Surrogate-model predictions

4H-SiC, complex formed by a scandium-for-silicon substitution and a chlorine-for-carbon substitution; estimated HSE06 (remark: shallow levels aren't counted); ε(0/+1) − E$_v$ 2.6 eV